Formula & Symmetry & Method & Shear modulus [GPa] \\
\hline
Co4P3S & Pm & ML-r²SCAN+rVV10 & 104 \\